Estimates, from a fitted model

The ML-estimated band-gap energy of CaSiB₂O₆ is on the order of 7.98 electron-volts.
The ML-estimated Debye temperature of TiCrPN₃ is roughly 664 K.
The room-temperature ML-estimated static dielectric constant ε_s in Al₀.₉₅Ga₀.₀₅N is 13.9.
It is well established that the ML-estimated formation enthalpy of NaGe₂ is -0.11 eV/atom.